Calculated results with some random noise added

| compound | case | theory | remark | result |
|---|---|---|---|---|
| β-Ga2O3 | one Be atom in place of a host Ga atom and Be at a site normally held by Ga side by side | approximate HSE06 | the host may rearrange around Be_Ga–Be_Ga(+2) | binding energy for E_F pinned at the host's own trapped hole's level 0.09 eV |
| 4H-SiC | nearest-neighbor pair of the silicon vacancy and gallium substituting for silicon | approximate HSE06 | Ga_Si–v_Si can rearrange into a lower defect; v_Si can rearrange into a lower defect | binding energy (positive if they attract) (Ga_Si(-1) + v_Si(-1) → Ga_Si–v_Si(-2)) -0.22 eV |